orthorhombic AlAgHg2Ge2Rh2 (space group Fmmm, orthorhombic) by ML-r²SCAN → estimated bandgap 0.00 eV
film of rhombohedral BaNiF6 (10-10) on cubic AlAs (111)A by ML-r2SCAN+rVV10 (remark: this method failed a lab check) → work of interfacial separation 2.92 J/m^2
interface between WIr and α-Ga2O3 (0001) by ML-r2SCAN with HSE06 band edges (remark: this method failed a lab check) → E_c − E_F at the interface 0.98 eV
Ta(110) on Y2SiO5(−111) (X2 oxyorthosilicate structure) by ML-r2SCAN+rVV10 with HSE06 band edges → E_c − E_F at the interface 2.30 eV
amorphous As47Sb19S19Se15 by ML-r2SCAN+D3 (remark: a learned potential made the glass) → estimated energy gap excluding band tails 1.40 eV
rhombohedral CoIr2Zn (space group R3m, rhombohedral), Ir–Zn antisite pair, charge: 0 by ML-r²SCAN → defect formation energy E_form of a closely spaced antisite pair 0.19 eV
tetragonal PbMoO4 (space group I41/amd, tetragonal), neutral lead-site vacancy (VPb), Pb-rich by ML-r²SCAN → formation energy 5.97 eV
AgFeO2 (space group R-3m) by ML-r²SCAN → average linear thermal expansion coefficient at room temperature 7.4 ppm/K